Estimates, from a fitted model

Columns: ML-estimated formation enthalpy [eV/atom]; ML-estimated melting point [K]
BiCl₂: -0.87, 623
IrPd₂: 0.08, 1918
PRbS₃: -0.83, 733
AuBCl₄: -0.76, 356
Ag₈Se₆Si: -0.23, 1076
Pd₀.₀₅Zn₀.₉₅Br₂: -1.07, 675
ClO₄Sc₃: -3.67, 2346
BePbS₃: -0.63, 1059
LiMg₂: -0.06, 749
orthorhombic Na₂Se₃ (Cmc2₁, no. 36): -0.77, 637
BBr₄Na: -1.06, 416
Bi₁₀I₃: -0.16, 647
Rh₃Y: -0.52, 1868
Pnma EuCoO3: -2.41, 1855
InNa₂Pd: -0.31, 886
K₂O₇Si₃: -2.97, 1349
NdO₂₄Y₁₅: -3.93, 2539
LiNSr: -0.60, 1256
H₂Na₂O₅S: -1.72, 733
FeI: -0.27, 922
Cs2O5: -0.85, 639
ordered Si₀.₄Ge₀.₆Ni₂O₄: -1.81, 1942
K2C2I2O5: -1.51, 628
I4/mmm Gd2Sb: -1.01, 2015